ML estimates.

At the ML-r2SCAN meta-GGA level, La2PtCo [P-43m, No. 215] shows a dip reflectance of 49 %.
According to ML-r2SCAN meta-GGA, K5Yb3Te3Au3 [Cmc21, No. 36] has a dip reflectance of 18 %.